Wherever a method is named below, the value is a machine-learned estimate of what it would give, not a calculation or measurement. Some random noise has been added.

The short answer is that the ML-HSE06 association energy for neutral defects (> 0 is attractive) for Si on O's site next to interstitial Ti in Cu2O (Pn-3m) is 2.1 eV.
For the Ni-Se pair (Ni_Si–Se_O) in tetragonal zirconium silicate (I4₁/amd), the binding energy (positive if they attract) (between neutral defects) at the ML-HSE06 level of theory is 2.63 eV.
In ML-HSE06, the binding energy Eb (positive means attraction) for neutral defects associated with Bi on Sn's site next to Si on Sn's site in rutile SnO2 (P42/mnm) is 0.3 eV.
Note that the ML-HSE06 E_bind (neutral defects, isolated defects minus complex) for the Hf-Ti pair (Hf_i–Ti_i) in c-BN is 3.34 eV.
Evaluating the relaxed adhesion energy (work per area to split the interface, minimized over which surface keeps the impurity) for Cr(110) on NaF(001) with 0.60 ML of B where the two meet (remark: not checked against measurements) with ML-r²SCAN gives 0.5 J m⁻².
[ML-r²SCAN] The bulk-to-interface transfer energy (dopant energy at the best interface site minus that in the semiconductor) for a single C atom replacing Si at the buried interface of Re-covered Si(111) (remark: an idealized interface) is -0.9 eV.
